Properties predicted by machine learning for materials that may not exist (not calculations).

Q: What does ML-r2SCAN+rVV10 give for amorphous Si61N39 oxynitride with 8% N (remark: a learned potential made the glass)?
A: The Young's modulus E is 76 GPa.

Q: What does ML-r2SCAN+rVV10 give for melt-quenched amorphous titanium silicon oxynitride (Ti0.54Si0.46O0.724N0.85) (remark: a learned potential made the glass)?
A: The Young's modulus E is 154 GPa.

Q: What does ML-r2SCAN+rVV10 give for a-Zr–C (89 at.% Zr and 11 at.% C, 2.368 g/cc) (remark: a learned potential made the glass)?
A: The Young's modulus E is 85 GPa.

Task: estimate the ML-r2SCAN+rVV10 result for melt-quenched amorphous silicon magnesium oxynitride (Si0.88Mg0.12O1.253N0.418) (remark: a learned potential made the glass).
Answer: Young's modulus E 110 GPa

Task: estimate the ML-r2SCAN+rVV10 result for melt-quenched amorphous SiNbOx (Si:Nb = 92:8) (remark: a learned potential made the glass).
Answer: Young's modulus E 64 GPa

Task: estimate the ML-r2SCAN+rVV10 result for melt-quenched amorphous silicon boron aluminum oxynitride (Si0.51B0.31Al0.18O0.587N0.778) (remark: a learned potential made the glass).
Answer: Young's modulus E 151 GPa

Q: What does ML-r2SCAN+rVV10 give for amorphous C42N29Si17B12 at 3.365 g/cm³ (remark: a learned potential made the glass)?
A: The Young's modulus E is 465 GPa.

Task: estimate the ML-r2SCAN+rVV10 result for melt-quenched amorphous GaLaSrOx (Ga:La:Sr = 77:14:9) (remark: a learned potential made the glass).
Answer: Young's modulus E 94 GPa

Task: estimate the ML-r2SCAN+rVV10 result for melt-quenched amorphous Al0.56Hf0.22La0.14Ti0.08Ox (remark: a learned potential made the glass).
Answer: Young's modulus E 130 GPa

Q: What does ML-r2SCAN+rVV10 give for melt-quenched amorphous Si0.71Bi0.17Sn0.12Ox (remark: a learned potential made the glass)?
A: The Young's modulus E is 61 GPa.

Task: estimate the ML-r2SCAN+rVV10 result for melt-quenched amorphous Y0.62Ta0.33Si0.05Ox (remark: a learned potential made the glass).
Answer: Young's modulus E 109 GPa

Q: What does ML-r2SCAN+rVV10 give for amorphous Ta63Bi37 oxide (remark: a learned potential made the glass)?
A: The Young's modulus E is 73 GPa.

Task: estimate the ML-r2SCAN+rVV10 result for melt-quenched amorphous Nb0.54Hf0.46Ox (remark: a learned potential made the glass).
Answer: Young's modulus E 98 GPa

Q: What does ML-r2SCAN+rVV10 give for melt-quenched amorphous Zn0.48Zr0.25Sn0.24Ga0.03Ox (remark: a learned potential made the glass)?
A: The Young's modulus E is 116 GPa.

Task: estimate the ML-r2SCAN+rVV10 result for melt-quenched amorphous Zn0.46Si0.39W0.15Ox (remark: a learned potential made the glass).
Answer: Young's modulus E 62 GPa

Q: What does ML-r2SCAN+rVV10 give for melt-quenched amorphous Zr0.34Al0.34Hf0.32Ox (remark: a learned potential made the glass)?
A: The Young's modulus E is 147 GPa.

Task: estimate the ML-r2SCAN+rVV10 result for melt-quenched amorphous Sn0.66Zn0.14Mg0.14In0.06Ox (remark: a learned potential made the glass).
Answer: Young's modulus E 125 GPa

Q: What does ML-r2SCAN+rVV10 give for melt-quenched amorphous Zn0.68Ge0.19Zr0.13Ox (remark: a learned potential made the glass)?
A: The Young's modulus E is 93 GPa.

Task: estimate the ML-r2SCAN result for a-Co–Nb–B (66 at.% Co, 7 at.% Nb and 27 at.% B) (remark: a learned potential made the glass; the modulus is about 15% above a fully relaxed glass's).
Answer: Young's modulus E 201 GPa

Q: What does ML-r2SCAN+rVV10 give for amorphous Al94O6 at 2.329 g/cm³ (remark: a learned potential made the glass)?
A: The Young's modulus E is 100 GPa.

Task: estimate the ML-r2SCAN+rVV10 result for melt-quenched amorphous strontium aluminum oxynitride (Sr0.74Al0.26O0.767N0.242) (remark: a learned potential made the glass).
Answer: Young's modulus E 66 GPa

Q: What does ML-r2SCAN+rVV10 give for melt-quenched amorphous Ba0.61In0.39Ox (remark: a learned potential made the glass)?
A: The Young's modulus E is 48.8 GPa.

Task: estimate the ML-r2SCAN+rVV10 result for melt-quenched amorphous Ga–Te–S (8 at.% Ga, 40 at.% Te and 52 at.% S) (remark: a learned potential made the glass).
Answer: Young's modulus E 19.4 GPa

Task: estimate the ML-r2SCAN+rVV10 result for melt-quenched amorphous Ga-In-O (cation ratio Ga:In = 53:47) (remark: a learned potential made the glass).
Answer: Young's modulus E 113 GPa

Q: What does ML-r2SCAN give for a-Fe–Co–W–P (46 at.% Fe, 25 at.% Co, 10 at.% W and 19 at.% P) (remark: a learned potential made the glass; the modulus is about 15% above a fully relaxed glass's)?
A: The Young's modulus E is 162 GPa.

Task: estimate the ML-r2SCAN result for amorphous Fe79Ta11B10 (remark: a learned potential made the glass; the modulus is about 15% above a fully relaxed glass's).
Answer: Young's modulus E 154 GPa

Task: estimate the ML-r2SCAN result for melt-quenched amorphous Co–Nb–Te (74 at.% Co, 17 at.% Nb and 9 at.% Te) (remark: a learned potential made the glass; the modulus is about 15% above a fully relaxed glass's).
Answer: Young's modulus E 130 GPa

Q: What does ML-r2SCAN give for a-W–Co–Si (46 at.% W, 40 at.% Co and 14 at.% Si) (remark: a learned potential made the glass; the modulus is about 15% above a fully relaxed glass's)?
A: The Young's modulus E is 214 GPa.

Q: What does ML-r2SCAN+rVV10 give for amorphous As33In32Te35 (remark: a learned potential made the glass)?
A: The Young's modulus E is 31.4 GPa.

Q: What does ML-r2SCAN+rVV10 give for amorphous Sn63Ge19Zn18 oxide (remark: a learned potential made the glass)?
A: The Young's modulus E is 112 GPa.

Task: estimate the ML-r2SCAN+rVV10 result for amorphous La74Ta26 oxynitride with 6% N (remark: a learned potential made the glass).
Answer: Young's modulus E 83 GPa

Task: estimate the ML-r2SCAN+rVV10 result for amorphous B54Si38O8 at 2.482 g/cm³ (remark: a learned potential made the glass).
Answer: Young's modulus E 184 GPa